## CsNa2P11 in P21, neutral P vacancy, P-rich
ML-r²SCAN+rVV10 results
formation energy: 1.07 eV

## monoclinic ScGa7As8 in Cm, monoclinic, neutral As vacancy (V_As), As-rich regime
ML-r²SCAN results
formation energy: 3.30 eV

## Chevrel-phase Mo3S4, neutral Mo vacancy (V_Mo), Mo-rich regime
ML-r²SCAN results
formation energy: 2.63 eV

## Ni2Mn3O8 in C2/c, neutral Ni vacancy, Ni-rich
ML-r²SCAN+U results
formation energy: 4.81 eV